Estimated by a model fitted to DFT

Compound  Symmetry  Case  Method  Migration barrier [eV]
C1 Si1  F-43m, cubic  arsenic–vacancy pair moving on the silicon sublattice, 3C, doubly positive  surrogate HSE06  7